ML estimates (not first-principles results)

Compound; Space group; Functional; Result
RhAg2CuTa2GdO10; P-1; ML-HSE06; predicted energy gap 2.63 eV
1L palladium disulfide/copper(111); -; ML-r2SCAN+rVV10; unrelaxed W_sep 1.29 J m-2